Estimated by a model fitted to DFT

crystal & space group & case & functional & remark & (−/2−) level relative to the valence band maximum [eV] \\
\hline
C & Fd-3m & B on C's site next to interstitial N & estimated HSE06 hybrid DFT & shallow levels aren't counted & 4.53 \\